Compound  Space group  Case  Functional  Remark  Result
(110)-oriented tetragonal Ga2Se4Zn surface  #82  from the bulk band edges  ML-r²SCAN  -  ionization energy 6.49 eV
a-As16Sb11Te73  -  -  ML-r2SCAN+D3  a learned potential made the glass  formation energy E_f 0.09 eV atom⁻¹
hexagonal SrAg5 (0001)/full-Heusler Co2FeSi (111), coincidence cell 3  -  -  ML-r2SCAN+rVV10  this method failed a lab check  interface separation energy 2.74 J m⁻²
rhombohedral CaGa2As2 (20-25)/monoclinic Ta2O5 (100)  -  -  ML-r2SCAN+rVV10  this method failed a lab check  interface separation energy 0.76 J m⁻²
Ag0.5Na0.5SbO3/LaGaO3 heterostructure, strained to GdScO3 (001)  -  -  an ML model of a dielectric-dependent hybrid with spin–orbit coupling  this method failed a lab check  ΔEv (Na0.5Ag0.5SbO3 relative to LaGaO3) 0.63 eV
a-Ga8S61Sb15Se16  -  -  an ML model of a learned potential  -  mass density 3.47 g/cm³
orthorhombic Ag6P4Rb3Tl3  #59  -  ML-HSE  -  ε∞ 9.6
Ca8NiIn2  C2/m  -  ML-r²SCAN  -  ΔHf -0.24 eV atom⁻¹
(103)-oriented tetragonal CoFe18Ir2Rh2V4 surface  #139  -  ML-r²SCAN  -  E_vac − EF 4.23 eV
a-Hf0.69Lu0.18Al0.13OxNy (N/(N+O) = 0.41)  -  -  ML-r²SCAN  a learned potential made the glass  DC dielectric constant 21.0
Ba2Mg(BO3)2  R-3m  Li on Mg's site  ML-r2SCAN with HSE06 band edges  further charges may be stable  acceptor ionization energy (0/-) 0.98 eV
BaTa6O16  Amm2  Sb on Ta's site  an ML model of the study of a defect (r2SCAN, against HSE06's band edges, with one trapped carrier's self-interaction removed)  further charges may be stable  mid-gap defect formation energy in the most favourable chemical-potential limit 0.10 eV